Neural-network predictions for materials that may not exist.

[ML-r²SCAN] Ta2Nb6W [I4/mmm]: binding energy per atom relative to free atoms (SOC included) = 6.76 eV per atom
[ML-r²SCAN] Ti2MnFeAu2Ga2 [P-4m2, tetragonal]: binding energy per atom relative to free atoms (SOC included) = 4.04 eV per atom
[ML-r²SCAN] Sr2PtGa7 [P-4m2, tetragonal]: binding energy per atom relative to free atoms (SOC included) = 3.39 eV per atom
[ML-r²SCAN] ZrCd9Pt2Rh3Au6 [P-42m, tetragonal]: binding energy per atom relative to free atoms (SOC included) = 3.31 eV per atom
[ML-r2SCAN+rVV10] BaNaS3 [Cm, monoclinic]: binding energy per atom relative to free atoms (SOC included) = 3.83 eV per atom
[ML-r²SCAN] Ag2AuTeS4 [I-42m]: binding energy per atom relative to free atoms (SOC included) = 2.83 eV per atom
[ML-r²SCAN] Na4InIr3S8 [R-3m, rhombohedral]: binding energy per atom relative to free atoms (SOC included) = 3.97 eV per atom
[ML-r²SCAN] Ca2PtAl [Amm2]: binding energy per atom relative to free atoms (SOC included) = 3.91 eV per atom
[ML-r²SCAN] Pb2TiF8 [C2/m, monoclinic]: binding energy per atom relative to free atoms (SOC included) = 4.41 eV per atom
[ML-r²SCAN] MgZrZn10 [Pmmm, orthorhombic]: binding energy per atom relative to free atoms (SOC included) = 2.01 eV per atom
[ML-r²SCAN] Pt4AlSi3 [Pm, monoclinic]: binding energy per atom relative to free atoms (SOC included) = 5.56 eV per atom
[ML-r²SCAN] BaIr2Ga2 [Fddd, orthorhombic]: binding energy per atom relative to free atoms (SOC included) = 4.73 eV per atom
[ML-r²SCAN] Tl3ScO6 [R-3, rhombohedral]: binding energy per atom relative to free atoms (SOC included) = 4.03 eV per atom
[ML-r²SCAN] Cs6Ac2Zn9SbF36 [R-3m]: binding energy per atom relative to free atoms (SOC included) = 4.02 eV per atom
[ML-r²SCAN] Pd7Sn [Fm-3m]: binding energy per atom relative to free atoms (SOC included) = 4.26 eV per atom
[ML-r²SCAN] Sr2IrGa6 [Fd-3m]: binding energy per atom relative to free atoms (SOC included) = 3.40 eV per atom
[ML-r²SCAN] Zr6Sb2P [P-62m, hexagonal]: binding energy per atom relative to free atoms (SOC included) = 5.57 eV per atom
[ML-r²SCAN] ScHf4Ru5 [P4/mmm]: binding energy per atom relative to free atoms (SOC included) = 6.71 eV per atom
[ML-r2SCAN+rVV10] CdBHS [R3m, rhombohedral]: binding energy per atom relative to free atoms (SOC included) = 3.54 eV per atom
[ML-r²SCAN] CrRh3Ir2 [P21/m, monoclinic]: binding energy per atom relative to free atoms (SOC included) = 5.46 eV per atom
[ML-r²SCAN] Zr4TlIn4Pb2 [C2, monoclinic]: binding energy per atom relative to free atoms (SOC included) = 3.64 eV per atom
[ML-r²SCAN] SrSc2Pt9 [R-3m, rhombohedral]: binding energy per atom relative to free atoms (SOC included) = 5.50 eV per atom
[ML-r²SCAN] FrTlSbF5 [Cmcm, orthorhombic]: binding energy per atom relative to free atoms (SOC included) = 3.63 eV per atom
[ML-r2SCAN+rVV10] C14H15F6RhO [P-1, triclinic]: binding energy per atom relative to free atoms (SOC included) = 4.70 eV per atom
[ML-r²SCAN] Al2HfTi3N6 [C2/m]: binding energy per atom relative to free atoms (SOC included) = 6.34 eV per atom
[ML-r²SCAN] Sc3BeH3Rh [Immm, orthorhombic]: binding energy per atom relative to free atoms (SOC included) = 4.12 eV per atom
[ML-r²SCAN] NiRuPd2 [Pmmm]: binding energy per atom relative to free atoms (SOC included) = 4.53 eV per atom
[ML-r2SCAN+rVV10] Cs2PtCl3F [Amm2, orthorhombic]: binding energy per atom relative to free atoms (SOC included) = 3.52 eV per atom
[ML-r2SCAN+rVV10] CsGaSbTe3 [P312, trigonal]: binding energy per atom relative to free atoms (SOC included) = 2.73 eV per atom
[ML-r2SCAN+rVV10] SrZn2I6 [C2/m, monoclinic]: binding energy per atom relative to free atoms (SOC included) = 2.41 eV per atom
[ML-r²SCAN] Sc3Ti [P63/mmc, hexagonal]: binding energy per atom relative to free atoms (SOC included) = 4.09 eV per atom
[ML-r²SCAN] Y2RuPt [P4/mmm, tetragonal]: binding energy per atom relative to free atoms (SOC included) = 5.70 eV per atom